Surrogate-model predictions

At the ML-estimated hybrid DFT (HSE06) level, a defect pair of a Si-for-Al substitution and a Fe-for-Al substitution (Si_Al–Fe_Al) in sapphire (Al2O3) (remark: shallow levels aren't counted) shows a transition level above valence band (+2/+1) of 0.69 eV.
At the ML-estimated hybrid DFT (HSE06) level, a defect pair of a Lu-for-Ge substitution and a C-for-O substitution (Lu_Ge–C_O) in alpha-quartz GeO2 shows a binding energy (positive if they attract) (C_O(-2) + Lu_Ge(-1) → C_O–Lu_Ge(-3)) of -1.38 eV.
According to ML-estimated DFT (r2SCAN), Cr interstitial migration in fluorite-type CaF2 (q = +2) has a migration barrier of 1.72 eV.
According to ML-estimated hybrid DFT (HSE06), a defect pair of a C-for-P substitution and a Be-for-Ga substitution (C_P–Be_Ga) in cubic GaP has a binding energy (positive if they attract) (Be_Ga(-1) + C_P(-1) + h⁺ → Be_Ga–C_P(-1)) of -0.46 eV.
According to surrogate hybrid DFT (HSE06), a defect pair of an interstitial O atom and a Sb-for-B substitution (O_i–Sb_B) in h-BN has a binding energy (positive if they attract) (Sb_B(0) + O_i(0) → Sb_B–O_i(0)) of 3.12 eV.
At the surrogate hybrid DFT (HSE06) level, a defect pair of a Zr-for-Be substitution and a Be antisite on the O site (Zr_Be–Be_O) in wurtzite BeO (remark: shallow levels aren't counted) shows a transition level below conduction band (-1/-2) of 2.57 eV.
At the ML-estimated hybrid DFT (HSE06) level, vacancy-assisted diffusion of substitutional I on O sites in monoclinic HfO2 (q = +3) shows a migration barrier of 2.66 eV.
According to ML-estimated hybrid DFT (HSE06), Ca on Si's site next to interstitial Mn in beta-Si3N4 in P63/m (remark: shallow levels aren't counted) has a transition level above valence band (+2/+1) of 0.69 eV.
At the surrogate hybrid DFT (HSE06) level, a defect pair of a Be-for-Ga substitution and an As antisite on the Ga site (Be_Ga–As_Ga) in zinc-blende GaAs in No. 216 shows a binding energy (positive if they attract) (between neutral defects) of 1.16 eV.
According to surrogate hybrid DFT (HSE06), F on O's site next to interstitial vanadium (V, which isn't a vacancy) in monoclinic ZrO2 in P21/c (remark: shallow levels aren't counted) has a transition level above valence band (0/-1) of 4.94 eV.
According to estimated DFT (r2SCAN), vacancy-assisted diffusion of substitutional Sr on Ga sites in wurtzite GaN (q = -4) has a migration barrier of 2.58 eV.
According to ML-predicted DFT (r2SCAN), vacancy-assisted diffusion of substitutional Be on Ni sites in fluorite-type NiSi2 has a migration barrier of 3.02 eV.
At the surrogate DFT (r2SCAN) level, vanadium migration by the interstitial mechanism in ZnO in P63mc (wurtzite, charge +4) shows a migration barrier of 1.45 eV.
At the estimated DFT (r2SCAN) level, Br migration by the interstitial mechanism in Cu2O in Pn-3m (cuprite, charge -1) shows a migration barrier of 0.25 eV.
At the surrogate hybrid DFT (HSE06) level, a defect pair of an interstitial Mn atom and a F-for-O substitution (Mn_i–F_O) in hexagonal La2O3 shows a binding energy (positive if they attract) (between neutral defects) of 1.03 eV.
At the surrogate hybrid DFT (HSE06) level, a defect pair of an Y-for-In substitution and a N-for-O substitution (Y_In–N_O) in bixbyite In2O3 in No. 206 (remark: shallow levels aren't counted) shows a transition level above valence band (+2/+1) of 1.59 eV.